crystal, symmetry, method, hole mass [mₑ]
Cu3OF5, P-1, ML-DFT (r2SCAN), 6.9